A (010)-oriented surface of Si3WN8O28 (C2/c) was studied in ML-r2SCAN+rVV10, where its VBM depth below vacuum equals 8.2 eV.
Within ML-r²SCAN, a (001)-oriented surface of SrBi6O4(PO4)4 (P-1) is found to have a VBM depth below vacuum of 6.0 eV.
The (011) surface of C6H8N2S4 (P21/c) was studied in ML-r2SCAN+rVV10, where its VBM depth below vacuum equals 5.3 eV.
A (100)-oriented surface of Li2BaSiS4 (I-42m) was studied in ML-r²SCAN, where its VBM depth below vacuum equals 6.4 eV.
Within ML-r2SCAN+rVV10, a (001)-oriented surface of RaSiTeSe2 (Pnma) is found to have a VBM depth below vacuum of 4.9 eV.
A (2-1-12)-oriented surface of ScAlTeS6 (P312) was studied in ML-r²SCAN, where its VBM depth below vacuum equals 6.2 eV.
A (01-12)-oriented surface of S3Er4O9 (R32) was studied in ML-r²SCAN (remark: 4f levels left out), where its VBM depth below vacuum equals 5.2 eV.
The (100) surface of K3CdH5 (I4/mcm) was studied in ML-r²SCAN, where its VBM depth below vacuum equals 3.9 eV.